amorphous SiO2/HfO2 with a mixed-oxide dipole layer (75% Y, 25% Ag) by ML-r2SCAN (remark: a learned potential made the glass; this method failed a lab check; the HfO2 is largely crystalline) → threshold-voltage change (ΔV_TH) -0.705 V
amorphous SiO2/HfO2 with an oxide layer of 75% Pb and 25% Sn by ML-r2SCAN (remark: a learned potential made the glass; this method failed a lab check; the HfO2 is largely crystalline) → threshold-voltage change (ΔV_TH) -0.720 V
amorphous SiO2/HfO2 with a mixed-oxide dipole layer (50% Ce, 50% Sr) by ML-r2SCAN (remark: a learned potential made the glass; this method failed a lab check; the HfO2 is largely crystalline) → threshold-voltage change (ΔV_TH) -0.732 V
amorphous SiO2/HfO2 with a mixed-oxide dipole layer (75% Mo, 25% Sc) by ML-r2SCAN (remark: a learned potential made the glass; this method failed a lab check; the HfO2 is largely crystalline) → threshold-voltage change (ΔV_TH) -0.197 V
amorphous SiO2/HfO2 with a mixed-oxide dipole layer (50% Nd, 50% P) by ML-r2SCAN (remark: a learned potential made the glass; this method failed a lab check; the HfO2 is largely crystalline) → threshold-voltage change (ΔV_TH) -0.439 V
amorphous SiO2/HfO2 with a mixed-oxide dipole layer (75% Sn, 25% Tm) by ML-r2SCAN (remark: a learned potential made the glass; this method failed a lab check; the HfO2 is largely crystalline) → threshold-voltage change (ΔV_TH) -0.065 V
amorphous SiO2/HfO2 with a mixed-oxide dipole layer (75% Ac, 25% Ge) by ML-r2SCAN (remark: a learned potential made the glass; this method failed a lab check; the HfO2 is largely crystalline) → threshold-voltage change (ΔV_TH) -0.531 V
amorphous SiO2/HfO2 with a mixed-oxide dipole layer (75% Ba, 25% C) by ML-r2SCAN (remark: a learned potential made the glass; this method failed a lab check; the HfO2 is largely crystalline) → threshold-voltage change (ΔV_TH) -1.288 V
a-SiO2/TiO_x/a-HfO2 (3.6×10¹⁴ Ti atoms/cm² in the interlayer) by ML-r2SCAN (remark: a learned potential made the glass; this method failed a lab check; the HfO2 is largely crystalline) → threshold-voltage change (ΔV_TH) -0.090 V
amorphous SiO2/HfO2 with a mixed-oxide dipole layer (75% Cs, 25% Tm) by ML-r2SCAN (remark: a learned potential made the glass; this method failed a lab check; the HfO2 is largely crystalline) → threshold-voltage change (ΔV_TH) -1.746 V
amorphous SiO2/HfO2 with a mixed-oxide dipole layer (75% W, 25% Ba) by ML-r2SCAN (remark: a learned potential made the glass; this method failed a lab check; the HfO2 is largely crystalline) → threshold-voltage change (ΔV_TH) -0.631 V
amorphous SiO2/HfO2 with an oxide layer of 75% Ho and 25% Zr by ML-r2SCAN (remark: a learned potential made the glass; this method failed a lab check; the HfO2 is largely crystalline) → threshold-voltage change (ΔV_TH) -0.278 V